Crystal	Functional	Remark	Barrier height Φ_Bn [eV]
RhGa/Si(001) Schottky contact	ML-r2SCAN with HSE06 band edges	this method failed a lab check	0.63